Estimated by a model fitted to DFT

Within estimated HSE06, Mo on Ga's site next to Sn on Ga's site in β-Ga2O3 is found to have an association energy for Mo_Ga(+3) + Sn_Ga(+1) → Mo_Ga–Sn_Ga(+4) of -1.07 eV.
A Ga atom occupying a N site next to Zr in place of one Si atom in Si2N2O (Cmc21) was studied in estimated HSE06, where its reaction energy gain for Ga_N(+3) + Zr_Si(0) + h⁺ → Ga_N–Zr_Si(+4) equals 1.86 eV.